# Neural-network predictions for materials that may not exist (not first-principles results)

ML-HSE predicts that orthorhombic LiAuS in Fddd has an electronic permittivity of 5.9.
ML-r²SCAN predicts that tetragonal BaTe2 in I4/mcm has an electronic permittivity of 7.4.
ML-HSE predicts that cubic Cs2KSc(BH4)6 in Fm-3 has an electronic permittivity of 2.4.
ML-HSE predicts that triclinic K2TiMnCo2Se2O10 in P-1 has an electronic permittivity of 3.3.
ML-HSEsol gives Rb2Sn4TeBr8 in I4/m an electronic permittivity of 4.6.
ML-r²SCAN predicts that monoclinic CdIn2S4 in C2/m has an electronic permittivity by r2SCAN of 6.9.
ML-HSE predicts that triclinic NiCrP2O7 in P-1 has an electronic permittivity of 3.0.
ML-r2SCAN and r2SCAN+rVV10 predicts that AlInSn2Se6 in P42/m has an electronic permittivity of 6.2.
ML-r²SCAN gives orthorhombic Be4Te3Se in Imm2 an electronic permittivity by r2SCAN of 6.6.
ML-HSE gives monoclinic CaB5O7F3 in Cm an electronic permittivity of 2.2.
ML-r²SCAN predicts that triclinic Mg2Zr5O12 in P-1 has an electronic permittivity by r2SCAN of 4.4.
ML-r²SCAN gives K2MgGe2O6 in C2221 an electronic permittivity of 2.7.
ML-r2SCAN and HSE06 gives monoclinic Li4IrO4 in C2/m an electronic permittivity of 4.1.
ML-HSE predicts that triclinic Sn(C4Cu4F8)(SCF)2·2H2O in P-1 has an electronic permittivity of 2.9.
ML-r2SCAN+U and HSE06 predicts that RbCrO2 in R-3m has an electronic permittivity of 4.0.
ML-r²SCAN predicts that In3Ga3As2S6 in P-4 has an electronic permittivity of 6.7.
ML-r²SCAN predicts that orthorhombic KZnInSe3 in C2221 has an electronic permittivity by r2SCAN of 5.4.
ML-r²SCAN predicts that Cs2PbSn in Ibca has an electronic permittivity of 9.
ML-HSE predicts that orthorhombic AgRhHfS4 in Imma has an electronic permittivity of 9.
ML-HSE predicts that monoclinic TmInTeO6 in P21/m has an electronic permittivity of 3.8.
ML-r2SCAN+rVV10 and PBEsol+U gives Ba2Mn2P2O in P63/mmc an electronic permittivity of 9.
ML-r²SCAN predicts that tetragonal CsLiZnSe2 in I-4m2 has an electronic permittivity by r2SCAN of 4.7.
ML-HSE predicts that orthorhombic Ag3VO4 in P21212 has an electronic permittivity of 4.7.
ML-r²SCAN predicts that tetragonal MgSeO4 in I-4 has an electronic permittivity by r2SCAN of 2.1.
ML-HSE predicts that monoclinic SrLaMnNbO6 in Pc has an electronic permittivity of 4.5.
ML-r2SCAN+U and HSE06 gives monoclinic Sm2MnTiO6 in P21/c an electronic permittivity of 4.7.
ML-r2SCAN and HSE06 predicts that monoclinic MgPuO4 in P21/c has an electronic permittivity of 4.7.
ML-r2SCAN and HSE06 predicts that trigonal Ag2PdF6 in P-31m has an electronic permittivity of 4.1.
ML-r2SCAN0 predicts that trigonal Ca12Zn3P4O25 in P-3m1 has an electronic permittivity of 2.9.
ML-r²SCAN predicts that trigonal LaAl3N4 in P3121 has an electronic permittivity by r2SCAN of 5.5.
ML-r²SCAN gives Zn16ZrTi7O32 in C2/m an electronic permittivity by r2SCAN of 4.9.
ML-r²SCAN gives monoclinic Bi2MgO5 in P21/c an electronic permittivity of 5.5.